ML-DFT-r2SCAN gives MgGeSb2 (I-42d) an estimated band gap of 0.67 eV.